Surrogate-model predictions

{"formula": "4H-silicon carbide", "case": "vacancy-mediated fluorine diffusion on the carbon sublattice, 1+ charge state", "xc": "estimated r2SCAN", "migration barrier [eV]": 3.92}